Machine-learning estimates, not calculations

compound & space group & system & method & result \\
\hline
HfO$_2$ (hafnium oxide) & Pca2$_1$ & Li-Sn pair (Li$_\text{Hf}$–Sn$_\text{Hf}$) & surrogate HSE06 hybrid DFT & E$_{bind}$ (positive means attraction) for (Li$_\text{Hf}$-Sn$_\text{Hf}$)$^{3-}$ formed from Li$_\text{Hf}^{3-}$ + Sn$_\text{Hf}^{0}$ 0.22 eV \\
4H-SiC & - & Ti-Mn pair (Ti$_\text{Si}$–Mn$_\text{i}$) & surrogate HSE06 hybrid DFT & E$_{bind}$ (positive means attraction) for (Ti$_\text{Si}$-Mn$_\text{i}$)$^{0}$ formed from Ti$_\text{Si}^{0}$ + Mn$_\text{i}^{0}$ 0.87 eV \\
corundum (Al$_2$O$_3$) & - & Ni-Ni pair (Ni$_\text{i}$–Ni$_\text{i}$) & ML-estimated HSE06 hybrid DFT & E$_{bind}$ (positive means attraction) for Fermi level at the valence band maximum -3.09 eV \\
GaN (gallium nitride) & - & Y-C pair (Y$_\text{Ga}$–C$_\text{i}$) & ML-predicted HSE06 hybrid DFT & E$_{bind}$ (positive means attraction) for (Y$_\text{Ga}$-C$_\text{i}$)$^{0}$ formed from Y$_\text{Ga}^{0}$ + C$_\text{i}^{0}$ 0.39 eV \\
alpha-quartz SiO$_2$ & - & Ag-Ge pair (Ag$_\text{Si}$–Ge$_\text{Si}$) & ML-HSE06 hybrid DFT & E$_{bind}$ (positive means attraction) for (Ag$_\text{Si}$-Ge$_\text{Si}$)$^{1-}$ formed from Ag$_\text{Si}^{1-}$ + Ge$_\text{Si}^{0}$ 0.29 eV \\